{"formula": "Cd (10-10) contact to monolayer GeSe", "xc": "ML-r2SCAN+rVV10 with HSE06 band edges", "remark": "this method failed a lab check", "electron barrier [eV]": 0.8}
{"formula": "TaNb2Sn", "sg": "P42/mmc, #131", "xc": "ML-r²SCAN", "bulk modulus [GPa]": 177}
{"formula": "a-As0.65S0.16Se0.15Si0.04", "xc": "ML-r2SCAN+D3", "remark": "a learned potential made the glass", "formation energy [eV/atom]": 0.0}
{"formula": "TiSnO4", "sg": "I41md, #109", "case": "substitutional chromium on the tin site", "xc": "ML-r2SCAN with HSE06 band edges", "remark": "further charges may be stable", "transition level above valence band (+1/0) [eV]": 1.2}
{"formula": "MgRhCuZn", "sg": "Pmmm, #47", "xc": "ML-r²SCAN", "shear modulus [GPa]": 61}
{"formula": "InAs1−xPx (x = 0.6875)/AlAs1−xSbx (x = 0.5) heterojunction grown on InP(001)", "xc": "ML-HSE06+SOC", "remark": "this method failed a lab check", "electron barrier from the first layer into the second [eV]": 0.8}
{"formula": "Pt6Sb5", "sg": "P21/m", "xc": "ML-r²SCAN", "remark": "without LO-TO splitting", "highest zone-center phonon [cm⁻¹]": 200}
{"formula": "PbCu2TeS4", "sg": "Pmn21, #31", "xc": "ML-HSE06", "predicted band gap [eV]": 1.1}